Estimates, from a fitted model

# ML-estimated fundamental gap [eV]
IBr$_{0.97}$Cl$_{0.03}$: 1.64
monoclinic Ca$_{1.75}$Mg$_{0.25}$VN$_{3}$ (space group C2/c, no. 15): 2.09
Cu$_{4}$Sb$_{30}$Se$_{11}$: 0.55
ZnAl$_{2}$GeSe$_{6}$: 2.53
Rb1.6Li0.4ZnGeS4: 3.25
Si4P6S2O27: 7.84
SeHBiO: 1.30
InAsS$_{4}$: 2.75
KSbTe$_{2}$: 0.50
Sn$_{0.4}$W$_{0.6}$S$_{0.62}$Se$_{1.38}$: 1.09
In$_{5.18}$Sb$_{20.82}$S$_{38}$: 1.59
Tl3NbSe4: 1.73
Tl$_{0.32}$In$_{0.8}$Sn$_{0.68}$Se$_{2}$: 1.17
BaZr$_{2}$Se$_{5}$: 1.23
Li0.54K1.46NiO2: 2.43
LaMn0.9Zn0.1PO: 0.99